{"compound": "HgCdS (Hg content 6.25%)/Hg0.4375Zn0.5625S0.4375Se0.4375Te0.125 interface grown on GaSb(001)", "method": "ML-HSE06+SOC", "remark": "this method failed a lab check", "conduction band offset ΔE_c (positive if lower in Hg0.0625Cd0.9375S) [eV]": -0.26}
{"compound": "Cu3In2GaSe6", "space_group": "C2", "system": "Ga on In's site, in the growth that favours it most", "method": "ML-r²SCAN with HSE06 band edges", "remark": "further charges may be stable", "formation energy with the Fermi level at midgap [eV]": 0.00}
{"compound": "MnMgF5", "space_group": "P-1", "method": "ML-r²SCAN+U and HSE06", "static dielectric constant": 5.78}
{"compound": "FeRb2F5", "space_group": "Pnma", "method": "ML-r²SCAN+U and HSE06", "static dielectric constant": 7.1}